Estimates, from a fitted model

For each compound: ML-estimated Debye temperature θ_D [K]; ML-estimated heat of formation [eV/atom]
Li1.4Mg4.6, 410 -0.06
B2 N1 Ni2 Tb1, 460 -0.78
Tl0.8Pb0.2, 81 -0.02
CaInGa, 290 -0.44
Ba4 O1 Rh2, 130 -0.93
Si1 Ta1, 410 -0.51
Ba7 In4 Ni2 P10, 250 -0.93
Ga2 Mg1 Ni1 (space group Fm-3m, No. 225), 340 -0.37
Fe0.86Ga0.14, 400 -0.08
Co2 Pd1, 390 -0.02
Al4 Ho1 Tl1, 300 -0.29
Cu13 Zr1, 330 -0.04
Nb1 O3 Ti3, 560 -2.38
Zr0.1Ta0.9, 250 -0.04
W0.2Mo0.8B4.2, 900 -0.28
C2 Lu1 Pt1, 350 -0.45